# Surrogate-model predictions for real and hypothetical materials

| formula | symmetry | method | K/G |
|---|---|---|---|
| Ba4BeB3N6 | Im-3m | ML-r2SCAN meta-GGA | 3.00 |
| ScGeSi | Cmcm | ML-r2SCAN meta-GGA | 1.40 |
| Cu3Ni2RhO6 | C2/m | ML-r2SCAN+U | 3.45 |
| Tb6PbS5 | C2/m | ML-r2SCAN meta-GGA | 1.69 |
| Nd6Sc6Ga8Sn | Cmm2 | ML-r2SCAN meta-GGA | 1.59 |
| FrY(SeO4)2 | P-3 | ML-r2SCAN meta-GGA | 1.34 |
| Cu2CrTe3 | C2/m | ML-r2SCAN meta-GGA | 2.18 |
| SrLi2AlCo | I4mm | ML-r2SCAN meta-GGA | 1.92 |